Approximate values from a learned model for possibly hypothetical materials (not simulated directly).

Cr2Mn21C6 (space group P1) | ML-r2SCAN | enthalpy of formation 0.0 eV atom⁻¹